Surrogate-model predictions

When the A15 Cr3Si(100)/marcasite-type CuSe2(101) interface is calculated with ML-predicted r2SCAN+rVV10, the ideal work of separation is 3.19 J/m².
When the orthorhombic NiSi(111)/tetragonal LaCuOSe(101) interface is calculated with ML-predicted r2SCAN+rVV10 (remark: this method failed a lab check: work of separation), the ideal work of separation is 1.52 J/m².
We ran ML-predicted r2SCAN+rVV10 on the hcp Er(10-10)/orthorhombic BaAg2(011) interface and found that its ideal work of separation is 1.52 J/m².
When the monoclinic Pd7Se2(001)/CsCl-type ThTe(110) interface is calculated with ML-predicted r2SCAN+rVV10, the ideal work of separation is 3.27 J/m².